Estimated by a model fitted to DFT

Q: What does ML-r2SCAN+rVV10 give for CuPd(110) on Ti-ended TiB2(0001) (aluminium diboride structure) (remark: this method has passed no lab check, and failed one on pairs that react)?
A: The work of separation is 4.93 J/m².

Q: What does ML-r2SCAN+rVV10 give for a film of R3̄m Ca₂PI(0001) on P3̄m1 SrMg₂Bi₂(0001)?
A: The work of separation is 0.22 J/m².